ML estimates for known or invented materials (not first-principles results).

Q: What does ML-r2SCAN+rVV10 give for the LaGa<sub>2</sub>(10-11) (P6/mmm)/SnF<sub>4</sub>(001) (I4/mmm) interface (remark: this method failed a lab check)?
A: The interfacial work of separation is 2.02 J/m^2.

Q: What does ML-r2SCAN+rVV10 with HSE06 band edges give for the Ru(0001)/KCl(110) interface?
A: The n-type Schottky barrier height is 2.53 eV.

Task: estimate the ML model of a dielectric-dependent hybrid + SOC result for the K<sub>0.5</sub>Ag<sub>0.5</sub>Nb<sub>0.5</sub>Sb<sub>0.5</sub>O<sub>3</sub>/KNbO<sub>3</sub> interface (substrate: BaHf<sub>0.5</sub>Sn<sub>0.5</sub>O<sub>3</sub>(001)) (remark: this method failed a lab check).
Answer: electron barrier from K<sub>0.5</sub>Ag<sub>0.5</sub>Nb<sub>0.5</sub>Sb<sub>0.5</sub>O<sub>3</sub> into KNbO<sub>3</sub> -0.89 eV

Q: What does ML-r2SCAN+D3 give for a-S-As-Ge-Te-Se (25 at.% As, 22 at.% Ge, 18 at.% Te and 8 at.% Se, balance S) (remark: a learned potential made the glass)?
A: The estimated energy gap excluding band tails is 1.41 eV.

Task: estimate the ML-r2SCAN result for an Au<sub>5</sub>Cu<sub>4</sub>Pt(201) slab (space group P4/mmm).
Answer: specific surface energy 1.24 J/m^2

Q: What does ML-r2SCAN give for RbDySe<sub>2</sub>O<sub>7</sub>·2H<sub>2</sub>O (space group P2<sub>1</sub>/c)?
A: The ε<sub>elec</sub> from r2SCAN is 2.72.

Task: estimate the ML-r2SCAN result for a HfCa<sub>3</sub>O<sub>5</sub>(310) slab (space group I4/mcm).
Answer: specific surface energy 0.97 J/m^2

Task: estimate the ML-r2SCAN result for Au<sub>12</sub>Mg<sub>3</sub>Pt (space group P4/mmm).
Answer: plasma energy 6.64 eV

Q: What does ML-HSE06 give for V<sub>2</sub>Zn<sub>2</sub>O<sub>7</sub> (space group P2<sub>1</sub>/c)?
A: The optical permittivity ε<sub>opt</sub> is 4.01.

Task: estimate the ML-r2SCAN result for ZnAg<sub>2</sub>GeS<sub>4</sub> (space group P2<sub>1</sub>) (remark: without LO-TO splitting).
Answer: highest-frequency Γ mode without LO–TO splitting 390 1/cm

Task: estimate the ML-r2SCAN result for a Lu<sub>2</sub>Sr<sub>2</sub>O<sub>5</sub>(110) slab (space group Pbam).
Answer: ionization potential (IP) 4.05 eV

Task: estimate the ML-r2SCAN+rVV10 result for Al<sub>2</sub>SbP (space group I-42d).
Answer: average electron effective mass 0.35 m0

Task: estimate the ML-r2SCAN+rVV10 result for Zn(0001)/1L ZrS<sub>3</sub>.
Answer: unrelaxed work of separation W<sub>sep</sub> 0.42 J/m^2

Task: estimate the ML-r2SCAN result for ZnMg<sub>2</sub>H<sub>4</sub>O (space group Cmcm) (temperature: 300).
Answer: direction-averaged phonon thermal conductivity of the isotopically pure crystal at 300 K from the Boltzmann transport equation with r2SCAN 8.4 W/m·K

Task: estimate the ML-r2SCAN+rVV10 result for amorphous indium tantalum zinc oxide (Ta/(In+Ta+Zn) = 0.23, Zn/(In+Ta+Zn) = 0.2) (remark: a learned potential made the glass).
Answer: mass density (ρ) 7.15 g cm⁻³

Task: estimate the ML-RPBE result for a Sn<sub>3</sub>Ni<sub>3</sub>Ga<sub>2</sub>In<sub>8</sub>(11-22) slab (space group P6<sub>3</sub>/mmc).
Answer: E<sub>ad</sub> of O using RPBE 0.34 eV

Task: estimate the ML-r2SCAN result for a MgKAsO<sub>4</sub>(10-11) slab (space group P6<sub>3</sub>) (from the bulk band edges).
Answer: ionization potential (IP) 6.43 eV

Q: What does ML-HSE06 give for CrYP<sub>2</sub>N<sub>4</sub> (space group C2/m)?
A: The estimated E<sub>gap</sub> is 1.06 eV.

Q: What does ML-r2SCAN+rVV10 give for B4H6N2O6 (space group P-1)?
A: The modulus of rigidity is 18.0 GPa.

Q: What does ML-r2SCAN give for VHf<sub>5</sub>Ca<sub>5</sub>Sr (space group P4/mmm)?
A: The estimated E<sub>gap</sub> is 0.00 eV.

Task: estimate the ML-r2SCAN result for an Ag<sub>4</sub>P<sub>2</sub>Se<sub>7</sub>(001) slab (space group C2/c) (from the bulk band edges).
Answer: ionization potential (IP) 5.53 eV

Q: What does ML-r2SCAN+rVV10 give for amorphous Ge23Se55Sn22 (remark: a learned potential made the glass)?
A: The mass density (ρ) is 4.98 g cm⁻³.

Q: What does ML-r2SCAN+rVV10 with HSE06 band edges give for Mg<sub>3</sub>Sb<sub>2</sub>(0001) (P-3m1) on top of Sr<sub>2</sub>TiO<sub>4</sub>(001) (I4/mmm)?
A: The hole barrier from Mg<sub>3</sub>Sb<sub>2</sub> into Sr<sub>2</sub>TiO<sub>4</sub> is 3.47 eV.

Task: estimate the ML-r2SCAN result for a dilute Ca solute in Zr (space group P6<sub>3</sub>/mmc).
Answer: solution energy E<sub>sol</sub> (elemental solute reference) 1.10 eV

Q: What does ML-HSE06 give for amorphous Si57Sr34Ti9 oxynitride with 29% N (remark: a learned potential made the glass)?
A: The estimated energy gap including band tails is 3.54 eV.

Task: estimate the ML-HSE06 result for Hf<sub>3</sub>Cd<sub>2</sub>HgTe<sub>6</sub>I<sub>6</sub> (space group P1).
Answer: estimated E<sub>gap</sub> 1.67 eV

Q: What does ML-HSE06 give for Zn<sub>8</sub>H<sub>7</sub>BrO<sub>3</sub> (space group P2<sub>1</sub>)?
A: The estimated E<sub>gap</sub> is 2.58 eV.

Task: estimate the ML-r2SCAN+rVV10 result for Sn(100) on GaN(11−20) (wurtzite structure) (remark: this method failed a lab check).
Answer: interfacial work of separation 1.10 J/m^2

Task: estimate the ML-r2SCAN+rVV10 result for Ga<sub>2</sub>Mg<sub>6</sub>As<sub>2</sub>Se<sub>5</sub> (space group R-3m).
Answer: estimated E<sub>gap</sub> 0.51 eV

Q: What does ML-r2SCAN+rVV10 with HSE06 band edges give for ZrN(100) (Fm-3m) on SiO<sub>2</sub>(100) (I-42d) (remark: this method failed a lab check)?
A: The n-type Schottky barrier height is 2.73 eV.

Q: What does ML-r2SCAN give for RhPt<sub>7</sub>Pd<sub>7</sub>Mn<sub>7</sub>Zr<sub>2</sub> (space group P4mm)?
A: The bulk modulus is 179 GPa.

Task: estimate the ML model of a dielectric-dependent hybrid + SOC result for the BaHf<sub>0.75</sub>Ti<sub>0.25</sub>O<sub>3</sub>/YScO<sub>3</sub> interface (substrate: BiInO<sub>3</sub>(001)) (remark: this method failed a lab check).
Answer: electron barrier from BaHf<sub>0.75</sub>Ti<sub>0.25</sub>O<sub>3</sub> into YScO<sub>3</sub> 1.98 eV